Estimates, from a fitted model

# ML-estimated dielectric constant; ML-estimated atomic volume Ω [Å³]; ML-estimated formation enthalpy [eV/atom]; ML-estimated bulk modulus [gigapascals]
AlAgP2O7 | 7.9 11.49 -2.47 90
BaNa3GaH8 | 9.1 13.41 -0.33 25
Mn2Nb2Se7 | 18.5 21.7 -0.89 45
BaPt0.5Ti0.5O3 | 28.0 13.36 -2.61 140
SmTiNbO6 | 33.5 12.49 -3.35 140
Si3Bi3.2Lu0.8O12 | 17.7 13.91 -2.45 80
H2Ru6O13 | 17.7 9.84 -1.11 210
Ta0.95Nb0.05O2F | 59 13.94 -3.19 80